Machine-learning estimates, not calculations

| Formula | Theory | Remark | Result |
|---|---|---|---|
| trigonal PtSe2(0001) deposited on β-DyH2(111) | ML-r2SCAN+rVV10 | - | work of separation (WoS) 1.7 J m⁻² |
| orthorhombic OsP2(010) deposited on orthorhombic SrCO3(001) | ML-r2SCAN+rVV10 | - | work of separation (WoS) 0.4 J m⁻² |
| PbFCl-type LaSF(001) deposited on rhombohedral RbTmS2(0001) | ML-r2SCAN+rVV10 | - | work of separation (WoS) 0.2 J m⁻² |
| Pnma Ir2Si(100) on R-3m LaCuO2(01-12) | ML-r2SCAN+rVV10 | this method failed a lab check: work of separation | work of separation (WoS) 1.8 J m⁻² |
| SiO2(110) [I-42d] deposited on K2NiF4-type Ba2ZrS4(001) | ML-r2SCAN+rVV10 | - | work of separation (WoS) 1.8 J m⁻² |
| hexagonal TiSe(10-10) deposited on hexagonal VP(10-10) | ML-r2SCAN+rVV10 | - | work of separation (WoS) 1.6 J m⁻² |
| cubic perovskite RbCaF3(100) deposited on cubic ZnTe(110) | ML-r2SCAN+rVV10 | - | work of separation (WoS) 0.3 J m⁻² |
| V(110) in contact with Li2SiO3(100) | ML-r2SCAN+rVV10 | this method failed a lab check: a work of adhesion's change between two substrates | interfacial cleavage energy 0.9 J m⁻² |
| cubic SrTl(111) deposited on hexagonal Mn5Ge3(10-10) | ML-r2SCAN+rVV10 | - | work of separation (WoS) 1.6 J m⁻² |
| L12-ordered CuAu3(111) deposited on hexagonal LaCu2(0001) | ML-r2SCAN+rVV10 | - | work of separation (WoS) 2.6 J m⁻² |
| I-43d Cu15Si4(110) on Pn-3m Ag2O(110) | ML-r2SCAN+rVV10 | this method failed a lab check: work of separation | work of separation (WoS) 2.3 J m⁻² |
| Cmc21 WP2(010) on Fm-3m Pt(111) | ML-r2SCAN+rVV10 | - | work of separation (WoS) 3.1 J m⁻² |